{"compound": "Pb(111) on ZnF2(100) (rutile structure)", "method": "ML-r²SCAN+rVV10 with HSE06 band edges", "Ec − EF at the interface [eV]": 0.29}
{"compound": "Cr3AgP3", "space_group": "C2/m", "method": "ML-r2SCAN meta-GGA", "intraband plasma frequency [eV]": 1.81}
{"compound": "La6Au2ON", "space_group": "P21/c", "system": "(100) surface", "method": "ML-RPBE", "nitrogen adsorption energy calculated with the RPBE functional [eV]": -1.73}
{"compound": "Cu3InTe4", "space_group": "P3m1", "system": "(11-23) surface", "method": "ML-r2SCAN meta-GGA", "E_vac − EF [eV]": 5.09}
{"compound": "1L SnSe/Ta₂Se interface", "method": "ML-r²SCAN+rVV10 with HSE06 band edges", "remark": "this method failed a lab check", "Ec − EF at the interface [eV]": 0.63}
{"compound": "Ho₄TeSe₃", "space_group": "P6₃/mmc", "system": "(202̄3) facet", "method": "ML-RPBE", "nitrogen adsorption energy calculated with the RPBE functional [eV]": -1.07}
{"compound": "HfBa₂O₄", "space_group": "P2₁/c", "method": "ML-r2SCAN meta-GGA", "mean linear CTE at 300 K [×10⁻⁶ K⁻¹]": 10.6}
{"compound": "Rb2Ni9In11", "space_group": "R-3m", "system": "(10-11) surface", "method": "ML-r2SCAN meta-GGA", "E_vac − EF [eV]": 3.18}
{"compound": "Al₄La₃Ge₄", "space_group": "Immm", "system": "(103) facet", "method": "ML-r2SCAN meta-GGA", "E_surf [J m⁻²]": 0.71}
{"compound": "β-AlGa₀.₇₅In₀.₂₅O₃/β-Al₁.₅In₀.₂₅Ga₀.₂₅O₃ heterojunction grown on β-AlGaO₃(001)", "method": "an ML model of a dielectric-dependent hybrid with spin–orbit coupling", "remark": "this method failed a lab check", "barrier height for electrons going from β-AlIn₀.₂₅Ga₀.₇₅O₃ to β-Al₁.₅In₀.₂₅Ga₀.₂₅O₃ [eV]": 0.36}
{"compound": "Fd-3m Si(110) on P2/c NiWO4(120)", "method": "ML-r²SCAN+rVV10 with HSE06 band edges", "barrier height for holes going from Si to NiWO₄ [eV]": 2.76}
{"compound": "Rh(111) on InTaO4(010) (wolframite structure)", "method": "ML-r²SCAN+rVV10", "remark": "this method failed a lab check", "ideal work of separation [J m⁻²]": 1.62}
{"compound": "a-Zr₂₉.₂Hf₅.₃Nb₃.₄O₃₁N₃₁", "method": "ML-r²SCAN+rVV10", "remark": "a learned potential made the glass", "mass density (ρ) [g cm⁻³]": 6.22}
{"compound": "H₃₉C₁₃Br₂N₁₉O₆", "space_group": "P2₁", "method": "ML-r²SCAN+rVV10", "electron effective mass m* [mₑ]": 13.3}
{"compound": "Ca8Ni2Ga", "space_group": "P-1", "method": "ML-r2SCAN meta-GGA", "intraband plasma frequency [eV]": 2.15}
{"compound": "Zn₀.₇₅Hg₀.₂₅Se/Zn₀.₉₃₇₅Mg₀.₀₆₂₅S₀.₇₅Te₀.₂₅ heterojunction grown on GaAs(001)", "method": "ML-HSE06 with spin–orbit coupling", "remark": "this method failed a lab check", "barrier height for holes going from Hg₀.₂₅Zn₀.₇₅Se to Zn₀.₉₃₇₅Mg₀.₀₆₂₅S₀.₇₅Te₀.₂₅ [eV]": 0.06}
{"compound": "Ga₀.₈₁₂₅In₀.₁₈₇₅P/Ga₀.₉₃₇₅Al₀.₀₆₂₅Sb heterojunction grown on In₀.₂₅Ga₀.₇₅As(001)", "method": "ML-HSE06 with spin–orbit coupling", "remark": "this method failed a lab check", "barrier height for holes going from In₀.₁₈₇₅Ga₀.₈₁₂₅P to Al₀.₀₆₂₅Ga₀.₉₃₇₅Sb [eV]": -1.18}
{"compound": "amorphous Ge52As13Se35", "method": "ML-r²SCAN+D3", "remark": "a learned potential made the glass", "energy of formation [eV/atom]": -0.04}
{"compound": "In₀.₅₆₂₅Ga₀.₄₃₇₅As₀.₈₇₅Sb₀.₁₂₅/Mg₀.₇₅Cd₀.₂₅Se heterojunction grown on InP(110)", "method": "ML-HSE06 with spin–orbit coupling", "remark": "this method failed a lab check", "barrier height for holes going from In₀.₅₆₂₅Ga₀.₄₃₇₅As₀.₈₇₅Sb₀.₁₂₅ to Cd₀.₂₅Mg₀.₇₅Se [eV]": 1.73}
{"compound": "CdCuLa₂As₂O₂", "space_group": "P4̄m2", "method": "ML-r2SCAN meta-GGA", "ΔEf [eV/atom]": -1.95}
{"compound": "In₄₁CuRu₁₈Eu", "space_group": "P1", "method": "ML-r2SCAN meta-GGA", "predicted band gap [eV]": 0.00}
{"compound": "Co₇HfBa₁₃Se₇", "space_group": "R3", "system": "(31̄2̄4) facet", "method": "ML-RPBE", "hydrogen adsorption energy calculated with the RPBE functional [eV]": -0.57}
{"compound": "ReNbBaO₇", "space_group": "R3̄", "system": "(0001) facet, from the bulk band edges", "method": "ML-r²SCAN+rVV10", "ionization potential [eV]": 6.68}
{"compound": "a-Te-Ge-Sb (12 at.% Ge and 11 at.% Sb, balance Te)", "method": "ML-r2SCAN meta-GGA", "remark": "a learned potential made the glass", "ε(0)": 36.4}